Output of a DFT surrogate for known or invented materials

We ran ML-r2SCAN with HSE06 band edges on Fe5Si3 on InGaP2(110) (remark: this method failed a lab check) and found that its Schottky barrier Φn is 0.71 eV.